Machine-learning estimates for real and hypothetical materials

| formula | symmetry | system | method | remark | result |
|---|---|---|---|---|---|
| Zr-terminated SrZrO₃(101)–RuAl(110) interface | - | - | ML-r²SCAN+rVV10 | this method failed a lab check | Young's contact angle 115 deg |
| Ba3Nb6Ti4O26 | P-62m | at 300 K | ML-r2SCAN | - | anharmonic linewidth/frequency (heat-capacity-weighted, %) 4.28 |
| YPt₂(100) (Fd3̄m)/Cr₂O₃(011̄2) (R3̄c) interface | - | - | ML-r²SCAN+rVV10 | - | interface dipole -0.33 eV |
| Sc₂BiInS₆ | Ibca | - | ML-r2SCAN | - | predicted band gap with SOC 1.33 eV |
| KLiZrSe3 | Cmcm | - | ML-r²SCAN + SOC | - | r2SCAN+SOC band gap 1.11 eV |
| AgAlS₂(101) (I4̄2d)/Al₂O₃(0001) (R3̄c) interface | - | - | ML-r²SCAN+rVV10 | - | interface dipole 1.26 eV |
| Gd₂Pt₄GaGe₃ | P4̄m2 | - | ML-r2SCAN | - | R at λ = 633 nm 51.2 % |
| Fr4Li2Mg3H12 | Pnma | - | ML-r²SCAN + SOC | - | r2SCAN+SOC band gap 3.59 eV |